Surrogate-model predictions

Fe4N(111) on SrZnO2(001) | estimated r²SCAN+rVV10 (remark: this method failed a lab check: work of separation) | work of separation 2.2 J/m²